Machine-learning estimates, not calculations

We ran ML-predicted r2SCAN+rVV10 on the lanthanum bismuthide (100)/niobium phosphide (001) interface and found that its interfacial work of separation is 2.7 J/m^2.

We ran ML-predicted r2SCAN+rVV10 on the platinum digermanide (110)/NaHoS<sub>2</sub>(10-14) interface (remark: this method failed a lab check: work of separation) and found that its interfacial work of separation is 0.7 J/m^2.

We ran ML-predicted r2SCAN+rVV10 on the TiTc(110)/terbium(10-11) interface and found that its interfacial work of separation is 3.1 J/m^2.

When the terbium(0001)/HoHg(111) interface is calculated with ML-predicted r2SCAN+rVV10, the interfacial work of separation is 2.4 J/m^2.

When the magnesium(0001)/MgBe<sub>2</sub>N<sub>2</sub>(10-11) interface is calculated with ML-predicted r2SCAN+rVV10 (remark: this method failed a lab check: work of separation), the interfacial work of separation is 0.4 J/m^2.

When the Hf<sub>5</sub>Ge<sub>3</sub>(10-10)/Hf<sub>3</sub>AlN(010) interface is calculated with ML-predicted r2SCAN+rVV10, the interfacial work of separation is 4.1 J/m^2.

We ran ML-predicted r2SCAN+rVV10 on the hafnium(10-10)/Ti<sub>2</sub>AlN(10-10) interface and found that its interfacial work of separation is 2.9 J/m^2.

When the titanium digermanide (010)/trinickel silicide (111) interface is calculated with ML-predicted r2SCAN+rVV10, the interfacial work of separation is 3.1 J/m^2.

When the indium fluoride (01-12)/CaPdF<sub>6</sub>(01-12) interface is calculated with ML-predicted r2SCAN+rVV10, the interfacial work of separation is 1.2 J/m^2.

When the titanium nitride (100)/triiron aluminide (100) interface is calculated with ML-predicted r2SCAN+rVV10, the interfacial work of separation is 4.1 J/m^2.

When Fm-3m CoSi2(110) on Pm-3m YPd3(100) is calculated with ML-predicted r2SCAN+rVV10, the interfacial work of separation is 3.6 J/m^2.

We ran ML-predicted r2SCAN+rVV10 on the molybdenum phosphide (10-10)/hafnium oxide (010) (Pbca) interface (remark: this method failed a lab check: work of separation) and found that its interfacial work of separation is 1.5 J/m^2.